Estimated by a model fitted to DFT

[estimated r2SCAN] SiC, interstitial Co atom in the +3 charge state, 4H: kinetic barrier to long-range diffusion = 3.09 eV
[ML-predicted r2SCAN] Al2O3, As_O + V_O complex [-1], θ-phase: migration enthalpy = 4.17 eV